Source of all values: a machine-learned model estimating the named method's output, not calculations or measurements. Some random noise has been added.

The total association energy (energy released when the vacancy and all dopants come together, all species neutral) that surrogate HSE06 assigns to the dopant-decorated vacancy B3V in Si (Fd-3m) is 2.11 eV.
Surrogate HSE06 predicts the pair stabilization energy (energy saved by combining two neutral defects into a neutral complex) for Zr occupying one Ge site with Ba at a site normally held by Ge as its nearest neighbour in Ge to be 2.36 eV.
According to surrogate HSE06, the attachment energy (one extra neutral interstitial joining a neutral cluster, positive if bound) for Ti at an interstitial site attached to a monovacancy with one Sb substituted in its first shell in silicon equals about 2.92 eV.
Surrogate HSE06 puts the overall cluster binding energy (all species neutral, positive when more stable than the fully separated parts) for a complex of one vacancy and one Bi and one Mg on adjoining lattice sites in Si at 4.6 eV.
System: Zr substituting for Si and a single Al atom replacing Ge in adjacent positions in the SiGe, ordered as zinc blende (the real alloy is random) lattice; functional: surrogate HSE06; pairing energy (isolated neutral defects minus neutral pair, positive if bound): 0.0 eV.
As for the defect in silicon made by adding one Ag atom in an interstitial position to a vacancy with two Ga on neighbouring lattice sites (remark: all defects neutral), the interstitial-to-cluster binding energy with surrogate HSE06 comes out at about 4.1 eV.
In surrogate HSE06, the interstitial trapping energy associated with germanium containing one Hf atom in an interstitial position attached to the vacancy-centred B3V cluster (remark: all defects neutral) is 5.3 eV.
The surrogate HSE06 data give the vacancy-dopant cluster binding energy (amount by which the neutral cluster lies below all its isolated neutral parts) for a single SiAs3V defect in Ge as about 4.7 eV.
